Read every value below as a machine-learned estimate of what the stated method would give, not as a calculation or measurement. Some random noise has been added.

The ML-estimated HSE06 number for the pair binding energy (neutral charge states, negative if unbound) of a pair of adjacent defects in Ge comprising one Ag atom in an interstitial position and one vanadium atom in an interstitial position is 1.03 eV.
For a system consisting of Mg on a host lattice site at the interface of Lu3Si5 on Ge(110) (remark: an idealized interface), the ML-estimated r2SCAN bulk-to-interface transfer energy (dopant energy at the best interface site minus that in the semiconductor) is -1.6 eV.
With ML-estimated r2SCAN+rVV10, the relaxed work of separation (impurity left on the energetically preferred surface) for the Cu3Au(111)/ZrO2(101) (tetragonal zirconia structure) interface with an amount of Cl equivalent to 1/3 ML (remark: this method failed a lab check: a work of adhesion's change between two substrates) is 0.45 J/m2.
The complex binding energy (sum of the two neutral formation energies minus that of the neutral pair) that ML-estimated HSE06 assigns to monolayer MoTe2 containing an added Mo atom on top of the layer and one P atom in place of a host Mo atom as nearest neighbours is 3.5 eV.
Going by ML-estimated HSE06, the stepwise interstitial binding energy for the Hf_i defect held at a vacancy decorated with three Sb on adjacent substitutional sites in germanium (remark: all defects neutral) should be about 2.0 eV.
In the case of the Sr-on-C substitution with the W_C substitutional defect as its nearest neighbour in diamond (remark: all defects neutral), the defect-defect binding energy from ML-estimated HSE06 is 2.7 eV.
Note on a defect pair in GaSb with the Al interstitial next to an interstitial S atom: binding energy (energy released when two neutral defects form a neutral pair) with ML-estimated HSE06 is 1.15 eV.
The ML-estimated HSE06 data give the neutral-state binding energy for Co at an interstitial site in the first coordination shell of interstitial F in zinc-blende InP as 0.7 eV.
